# Surrogate-model predictions for materials that may not exist

| Crystal | Method | Remark | Conduction band offset Ec(GaAs) − Ec(AlAs0.375Sb0.625) [eV] |
|---|---|---|---|
| AlAs0.375Sb0.625/GaAs on AlSb(001) | ML-HSE06 with spin–orbit coupling | this method failed a lab check | -0.94 |